Crystal	Symmetry	Method	Remark	Result
a-In15S5Sb4Te76	-	ML-r2SCAN with HSE06's shift	a learned potential made the glass; this method failed a lab check	predicted Tauc gap energy ET 0.6 eV
BaSr2AuO6(O2)	#10	ML-r²SCAN	-	r2SCAN-BTE orientationally averaged lattice thermal conductivity at room temperature in the isotopically pure limit 3.2 W/(m·K)